Estimates, from a fitted model

Columns: ML-estimated Young's modulus [GPa]; ML-estimated formation enthalpy [eV/atom]; ML-estimated highest phonon frequency [cm⁻¹]; ML-estimated bulk modulus [gigapascals]; ML-estimated thermal conductivity k [W m⁻¹ K⁻¹]
ErFe11Pd6 = 165 -0.18 291 159 20.9
Ru0.9975B0.0025 (space group Fd-3m) = 483 -0.01 274 329 109
ZnMnSb2Ni2 = 115 -0.29 238 95 21.0
TaCr2AsO8 = 247 -2.32 918 162 4.75
DyNi3Si = 179 -0.66 373 136 13.2
B4Te = 211 -0.11 1207 104 41.6
Zr0.57Sn1.43O4 = 263 -2.50 778 202 29.0
Ca3TbPS7 = 65 -1.83 521 53 1.05
Fe0.8Co0.2 = 206 -0.04 306 162 80
Y6ErPO13 = 174 -3.79 884 153 2.51
Ti2TlC = 215 -0.65 636 145 41.1
Nb0.06Ta0.94O0.98 = 323 -1.92 515 269 11.5
Hf0.6Zr0.4B2 = 536 -1.10 815 247 111
Ir5Mn3 = 382 -0.24 237 237 37.1
NbRhV = 211 -0.29 302 224 13.8
Fe2CS = 168 -0.19 797 131 7.8
Sc4HfC4N = 298 -1.11 854 183 17.7
Nb2AlH4N5 = 138 -0.70 2490 92 4.15
NbH3 = 131 -0.08 1693 130 30.3
Ti0.3861Pt0.0039Ta0.58V0.03C = 517 -0.85 728 301 23.2
Cu0.9Pt0.1 = 148 -0.07 248 156 168
Ti0.224Nb0.056Ta0.69V0.03C = 512 -0.80 715 314 28.5
O2.1V0.9Ge = 155 -1.92 669 123 6.1
C5FeHfNbTaV = 387 -0.54 745 280 12.7
GaSi2 (space group Fd-3m) = 116 0.02 420 81 35.1
Dy2Si2S7 = 66 -1.53 583 53 1.46
Si3B2O9 = 136 -2.98 1293 65 8.1
Zr0.87Ti0.13C = 405 -1.04 602 221 28.6
Ba2Te13O23Cl4 = 48.6 -1.39 718 34.8 1.13
Y5Zn5Pt12Fe4Sb6 = 121 -0.73 234 140 8.7
LaPd2 = 99 -0.85 196 108 22.3
Ti3Si0.74Ge0.26C2 (space group P63/mmc) = 327 -0.90 681 178 34.3